Surrogate-model predictions

ML-HSE06 gives the nearest-neighbour configuration of an extra Be atom between lattice sites and Zr substituting for Ga in β-Ga2O3 (remark: shallow levels aren't counted) a transition level above valence band (+3/+1) of 3.6 eV.

ML-estimated HSE06 predicts that Cl at a site normally held by Se immediately neighbouring interstitial Co in zinc-blende ZnSe (F-43m) has a complex binding energy for total charge 0 of 0.36 eV.

ML-predicted HSE06 predicts that the 1NN complex of one Cl atom in an interstitial position with an interstitial N atom in θ-Al2O3 has a binding energy (Fermi level at mid-gap) of 1.12 eV.

surrogate HSE06 predicts that the Si_Ca-Ni_i complex in fluorite CaF2 (remark: shallow levels aren't counted) has a +4/+3 charge-state transition energy above the VBM of 3.01 eV.

ML-estimated HSE06 predicts that the Be_Al-C_i pair in wurtzite AlN (remark: shallow levels aren't counted) has a -1/-2 ionization level above the VBM of 4.63 eV.

ML-estimated HSE06 predicts that interstitial lutetium diffusion in GaSb (F-43m) (zinc-blende, charge +3) has a migration barrier of 1.48 eV.

surrogate HSE06 gives a complex of In occupying one Zr site and one Ba atom in place of a host Zr atom at nearest-neighbour separation in monoclinic ZrO2 a complex binding energy, Ba_Zr(+1) + In_Zr(-1) → Ba_Zr–In_Zr(0) of 0.96 eV.

ML-HSE06 predicts that the +2 state of Zr in interstitial configuration in TiO2 (rutile) has a migration barrier of 1.72 eV.

surrogate r2SCAN gives Co_int [+1] in SiGe (ordered zinc-blende) a migration energy of 0.56 eV.

surrogate HSE06 predicts that a complex of As substituting for C and an O atom at an interstitial site in cubic diamond (C) has a complex binding energy, As_C(+1) + O_i(-2) → As_C–O_i(-1) of 2.92 eV.

ML-HSE06 gives a nearest-neighbor pair of As in place of one O atom and Al substituting for Ge in α-quartz GeO2 (P3121) (remark: shallow levels aren't counted) a +2/+1 thermodynamic level (from VBM) of 2.16 eV.

ML-estimated HSE06 predicts that P on O's site next to interstitial F in monoclinic HfO2 (remark: shallow levels aren't counted) has a location of ε(+4/+2) above the valence band edge of 2.13 eV.

ML-predicted HSE06 gives the Hf_Zn substitutional defect adjacent to the Hf-on-In substitution in crystalline InGaZnO4, with Ga and Zn ordered in rows a binding energy with pair and constituents neutral of -0.29 eV.

estimated r2SCAN predicts that Cu_B bound to a nearest-neighbour B vacancy in the +1 charge state in BAs (zinc-blende) has a migration barrier of 3.08 eV.

ML-estimated HSE06 gives an extra Cr atom between lattice sites paired with P at a site normally held by Si at nearest-neighbour distance in low quartz (SiO2) (remark: shallow levels aren't counted) a ε(0/-1) above the valence band maximum of 6.13 eV.

ML-estimated HSE06 predicts that a nearest-neighbor pair of Zn replacing a C atom and In on the C site in 4H-SiC has a defect-pair binding energy for In_C(0) + Zn_C(0) → In_C–Zn_C(0) of 1.46 eV.